Learned estimates of DFT results for known or invented materials.

| crystal | symmetry | case | theory | VBM depth below vacuum [eV] |
|---|---|---|---|---|
| InCr4Sc2B3H2O22 (20-3) | P-1 | from the bulk band edges | ML-HSE06 | 8.98 |
| Ba2PdO3 | Immm | (101) surface, from the bulk band edges | ML-HSE06 | 2.66 |
| Np3LiNa2S6 (11-1) | C2/m | from the bulk band edges | ML-r²SCAN+rVV10 | 3.80 |
| NbNpCsO6 (211) | Imma | from the bulk band edges | ML-r²SCAN | 5.84 |
| CuSeF6 (102) | P-1 | from the bulk band edges | ML-HSE06 | 8.69 |
| ordered Hg0.125Zn0.875Te (110) | F-43m | from the bulk band edges | ML-r²SCAN+rVV10 | 5.28 |
| Pb2BaO5 (101) | Pccn | from the bulk band edges | ML-r²SCAN+rVV10 | 6.04 |
| CoSb2O4 (100) | Im-3m | from the bulk band edges | ML-r²SCAN | 5.54 |
| cadmium(II) selenide (100) | Pbca | from the bulk band edges | ML-r²SCAN | 6.02 |
| Sr2Zr3O8 | C2/m | (100) surface, from the bulk band edges | ML-r²SCAN | 3.78 |
| Li2Ti2VN5 | P1 | (012) surface, from the bulk band edges | ML-HSE06 | 5.31 |
| KSeH (10-14) | R3m | from the bulk band edges | ML-r²SCAN+rVV10 | 4.69 |